Estimates, from a fitted model

# ML-estimated fundamental band gap [electron-volts]; ML-estimated Debye temperature [kelvin]; ML-estimated bulk modulus B [GPa]
La2O3S2Zn2 = 3.30 333 89
FeCd4Te5 [F-43m] = 1.38 163 39.8
Hg2S3Zn = 1.34 201 63
CsTi0.6W1.4O6 = 3.33 314 75
Br6Mn4S = 4.07 178 23.4
ILi6PSe5 = 2.68 221 26.4
Sb1.92As0.08Se3 = 1.14 175 30.1
BaGd0.1Sm1.9PdO5 = 2.47 364 137